- Ti$_2$ZrAu [Fm$\bar{3}$m, #225]: ML-DFT (r2SCAN) estimated band gap 0.00 eV
- Ta$_6$GeC(21$\bar{3}$1) surface [R$\bar{3}$m, #166]: ML-DFT (r2SCAN) surface energy 2.57 J m-2
- KNaCa7Al12O24Te [Pm]: ML-DD-r2SCANH with spin-orbit coupling estimated band gap 3.27 eV
- ordered Na$_{0.5}$Li$_{0.5}$TlHBr$_3$ [P$\bar{1}$, #2]: ML-r2SCAN+rVV10 estimated band gap 3.66 eV